1. LiTl4Nb3O14 (R-3m): ML-r2SCAN meta-GGA modulus of rigidity 63 GPa